Estimates, from a fitted model

Columns: ML-estimated rigidity modulus [gigapascals]; ML-estimated bulk modulus K [GPa]; ML-estimated melting point [kelvins]; ML-estimated Debye temperature [kelvins]; ML-estimated formation enthalpy [eV atom⁻¹]
ZrZnNi2Sb2 | 49.3 101 1400 310 -0.60
PbFeNO4 | 20.8 49.4 880 250 -1.01
Br5 Ga2 | 5.6 10.3 420 123 -1.05
Sc0.4Nb0.6 | 31.0 100 1800 254 -0.03
Cr1 Ge2 | 85 118 1200 467 -0.04
Br1 Te1 | 8.2 15.7 480 136 -0.25
Nb1 V2 | 40.4 185 2100 319 -0.09
orthorhombic Cl0.01I0.99Br [Cmc21, no. 36] | 4.74 8.0 320 103 -0.11